Estimated by a model fitted to DFT

compound & symmetry & system & method & remark & result \\
\hline
silicon & - & complex of a Co atom at an interstitial site and a Fe_i interstitial & surrogate HSE06 & - & binding energy (positive if they attract) (Co_i(+1) + Fe_i(+1) → Co_i–Fe_i(+2)) -0.18 eV \\
α-quartz SiO2 & - & complex of Nb at a Si site and Si replacing an O atom & ML-predicted HSE06 & - & reaction energy gain for Nb_Si(0) + Si_O(-1) → Nb_Si–Si_O(-1) 3.16 eV \\
zircon-type HfSiO4 & - & Ga on the Si sublattice with one Mn atom in place of a host Hf atom as its nearest neighbour & ML-estimated HSE06 & - & binding energy, neutral complex from neutral partners 1.17 eV \\
wurtzite BeO & - & F on O's site next to interstitial C & surrogate HSE06 & shallow levels aren't counted & -1/-3 thermodynamic level (from VBM) 8.82 eV \\
HfZrO4 & Pc & complex of Be substituting for Zr and a W_Hf substitution, an ordered alloy & ML-predicted HSE06 & - & binding energy (positive if they attract) (Be_Zr(0) + W_Hf(+2) → Be_Zr–W_Hf(+2)) 0.64 eV \\
rhombohedral LiTaO3 & - & vacancy-assisted S on O sites (with V_O) in the 0 charge state & surrogate r2SCAN & - & migration barrier 3.44 eV \\
bulk 2H-WS2 & - & C on the S site paired with Ti on the W site & estimated HSE06 & - & binding energy (Fermi level at the valence band's top) 0.3 eV \\
monoclinic HfO2 & - & substitutional beryllium on the hafnium sublattice next to phosphorus in place of one hafnium atom & ML-HSE06 & shallow levels aren't counted & position of the +2/+1 level above the VBM 0.54 eV \\
bixbyite In2O3 & Ia-3 & As on In's site next to P on In's site & ML-estimated HSE06 & shallow levels aren't counted & distance of the +4/+2 level below the conduction band 0.93 eV \\
hexagonal BN & - & Ga on the B site next to Ta in place of one B atom & ML-estimated HSE06 & - & complex binding energy, Ga_B(0) + Ta_B(0) → Ga_B–Ta_B(0) 0.66 eV \\
wurtzite ZnO & P63mc & Ni on Zn's site next to a vacancy of Zn & surrogate HSE06 & shallow levels aren't counted & ε(+2/+1) above the valence band maximum 0.14 eV \\
In0.5Ga0.5As, with In and Ga in alternate (001) planes (the real alloy is mostly random) & - & complex of tantalum at an indium site and substitutional yttrium on the gallium sublattice & ML-HSE06 & - & reaction energy gain for Ta_In(0) + Y_Ga(0) → Ta_In–Y_Ga(0) 0.1 eV \\
baddeleyite (ZrO2) & - & vacancy of Zr next to a vacancy of Zr & surrogate HSE06 & shallow levels aren't counted & (-3/-4) level measured from the valence band maximum 2.15 eV \\
rock-salt MgO & - & nearest-neighbour configuration of La occupying one Mg site and B substituting for Mg & ML-estimated HSE06 & shallow levels aren't counted & transition level above valence band (+1/0) 5.59 eV \\
wurtzite GaN & - & complex of Cd at a Ga site and Ti in place of one Ga atom & ML-estimated HSE06 & - & binding energy evaluated at the conduction band's bottom 0.32 eV \\
fluorite CeO2 & - & Sn_Ce-Cu_i pair & estimated HSE06 & - & reaction energy gain for Sn_Ce(+1) + Cu_i(+2) → Sn_Ce–Cu_i(+3) 0.52 eV \\
rutile GeO2 & - & Pd on interstitial sites, q = 0 & estimated r2SCAN & - & migration barrier 0.38 eV \\
α-Al2O3 & R-3c & nearest-neighbour configuration of Sn occupying one Al site and one Ni atom in an interstitial position & ML-HSE06 & shallow levels aren't counted & energy of the +2/+1 transition above the valence band top 3.44 eV \\
bcc W & - & W-site B with an adjacent W vacancy & ML-estimated r2SCAN & - & energy barrier for diffusion (excluding formation) 1.93 eV \\
rock-salt TiC & - & Sn on C moving with a neighbouring V_C & ML-estimated r2SCAN & - & diffusion barrier 5.6 eV \\
β-Si3N4 & - & C substituting for N directly beside a single P atom replacing N & ML-HSE06 & shallow levels aren't counted & ε(0/-1) measured down from the conduction band edge 3.44 eV \\
2H-MoS2 & P63/mmc & complex of Sc in place of one Mo atom and a Zr atom occupying a Mo site & estimated HSE06 & - & binding energy of the neutral pair 0.01 eV \\
monoclinic Ga2O3 & - & W on the Ga sublattice directly beside one Cl atom in place of a host O atom & ML-predicted HSE06 & - & pair binding energy at total charge +2 -0.58 eV \\
zinc-blende SiGe & F-43m & substitutional tungsten on the germanium sublattice beside carbon replacing a silicon atom, an ordered alloy & surrogate HSE06 & - & defect-pair binding energy for C_Si(0) + W_Ge(0) → C_Si–W_Ge(0) 0.53 eV \\
ZnTe & - & Fe_Zn–V_Zn complex carrying total charge 0, zinc-blende & ML-predicted r2SCAN & - & rate-limiting migration barrier 1.39 eV \\
zinc-blende ZnSe & - & complex of substitutional Al on the Zn sublattice and La in place of one Zn atom & ML-estimated HSE06 & - & binding energy of the neutral pair -0.23 eV \\
4H-SiC & - & Ti on the Si sublattice and an extra Na atom between lattice sites on neighbouring sites & surrogate HSE06 & - & charge-neutral pair binding energy 1.05 eV \\
bulk 2H-WSe2 & - & nearest-neighbor pair of an O atom at an interstitial site and interstitial F & estimated HSE06 & shallow levels aren't counted & 0/-1 ionization level above the VBM 0.05 eV \\
zinc-blende GaAs & - & 1NN complex of the In_Ga substitutional defect with C occupying one Ga site & ML-HSE06 & - & stabilization energy of the pair in C_Ga(-1) + In_Ga(0) → C_Ga–In_Ga(-1) 0.2 eV \\
diamond & - & S on C's site next to Zn on C's site & surrogate HSE06 & - & pair binding energy at total charge -1 3.3 eV \\
rutile SnO2 & - & first-neighbour pair formed by In occupying one Sn site and one Cu atom in an interstitial position & estimated HSE06 & - & binding energy (positive if they attract) (between neutral defects) 3.04 eV \\
bixbyite Sc2O3 & - & complex of boron on the scandium site and a chlorine atom at an interstitial site & surrogate HSE06 & - & defect-pair binding energy for B_Sc(+1) + Cl_i(+1) → B_Sc–Cl_i(+2) 1.28 eV \\